These calculated values have been blurred a little, so none is exact

| compound | symmetry | case | theory | remark | result |
|---|---|---|---|---|---|
| wurtzite GaN | - | substitutional Sn on the Ga site paired with O at a site normally held by N at nearest-neighbour distance | approximate HSE06 | - | energy released by the reaction O_N(+1) + Sn_Ga(+1) → O_N–Sn_Ga(+2) -0.53 eV |
| rhombohedral perovskite LaAlO3 | - | vacancy of La next to a vacancy of O | approximate HSE06 | - | complex binding energy, v_La(-3) + v_O(+2) → v_La–v_O(-1) 1.14 eV |
| β-Ga2O3 | - | Al on Ga's site next to a vacancy of O | approximate HSE06 | Al_Ga–v_O(+2) has rearranged away from the named sites | binding energy for Al_Ga(0) + v_O(+2) → Al_Ga–v_O(+2) -0.21 eV |
| alpha-Al2O3 | R-3c | Ca at a site normally held by Al and Si on the Al sublattice on neighbouring sites | approximate HSE06 | - | binding energy (positive if they attract) (Ca_Al(0) + Si_Al(+1) → Ca_Al–Si_Al(+1)) 0.31 eV |
| Hf0.5Zr0.5O2 in hafnia's polar orthorhombic form, with Hf and Zr in alternate (001) planes | - | first-neighbour pair formed by Al at a site normally held by Zr and Mg occupying one Hf site | approximate HSE06 | the host may rearrange around Al_Zr–Mg_Hf(0); Al_Zr–Mg_Hf can rearrange into a lower defect; the host may rearrange around Mg_Hf(0) | E_B (neutral) 1.05 eV |
| 4H-SiC | - | As substituting for Si paired with substitutional Mg on the Si sublattice | approximate HSE06 | - | binding energy (attraction positive) for As_Si(+1) + Mg_Si(-1) → As_Si–Mg_Si(0) 0.69 eV |
| bixbyite In2O3 | Ia-3 | extra F atom between lattice sites paired with a single Mg atom replacing In at nearest-neighbour distance | approximate HSE06 | Mg_In–F_i(0) can rearrange into a lower defect; Mg_In–F_i can rearrange into a lower defect; F_i can rearrange into a lower defect | complex binding energy, Mg_In(0) + F_i(0) → Mg_In–F_i(0) -0.03 eV |
| monoclinic HfO2 | - | In on the Hf site paired with a Sn atom occupying a Hf site | approximate HSE06 | - | neutral-state association energy 0 eV |